In0.25Ga0.75As0.6875Sb0.3125/Al0.4375Ga0.5625As on InAs(001) was studied in ML-HSE06+SOC (remark: this method failed a lab check), where its CBO (Al0.4375Ga0.5625As − In0.25Ga0.75As0.6875Sb0.3125) equals 0.40 eV.

amorphous La60Si33Ta7 oxynitride with 14% N was studied in an ML model of a learned potential, where its ρ equals 5.48 g/cm^3.

Within ML-r2SCAN+rVV10, 62.6Al2O3-37.4SrO glass (mol%) (remark: a learned potential made the glass) is found to have an energy of formation from the elements of -3.27 eV atom⁻¹.

amorphous Ti73Ge27 oxynitride with 38% N was studied in ML-r²SCAN (remark: a learned potential made the glass), where its predicted bandgap with tail states equals 2.03 eV.

RuAl(110) in contact with KCl(001) was studied in ML-r2SCAN+rVV10 (remark: this method failed a lab check), where its work of separation W_sep equals 0.41 J m⁻².

LiHoHgTe4 in P1 (T/K = 300) was studied in ML-r²SCAN, where its phonon thermal conductivity of the isotopically pure crystal equals 0.59 W m-1 K-1.

The (105) surface of Na2AuH2 in I4/mmm was studied in ML-r2SCAN+rVV10, where its work function Φ equals 2.56 eV.

Within ML-r2SCAN+rVV10, a cubic RbCl(110)/monoclinic BiO2(11-1) stack (remark: this method failed a lab check) is found to have a work of separation W_sep of 0.48 J m⁻².